Approximate values from a learned model for real and hypothetical materials:

With ML-r2SCAN+rVV10, we obtain for the (103) surface of Hg2SrO3 [Immm] an ionisation energy of 4.8 eV.

Calculations on the (100) surface of Gd2HfO5 [Pnma] with ML-DFT (r2SCAN) yield an ionisation energy of 5.7 eV.